Learned estimates of DFT results for real and hypothetical materials (not calculations)

When the interface between Ni(111) and MoC(10−11) (tungsten carbide type) is calculated with ML-r2SCAN+rVV10 (remark: this method failed a lab check), the ideal work of separation is 4.10 J m-2. We ran ML-r2SCAN+rVV10 on Ga(010) on YVO4(110) (zircon structure) (remark: this method failed a lab check) and found that its ideal work of separation is 0.63 J m-2.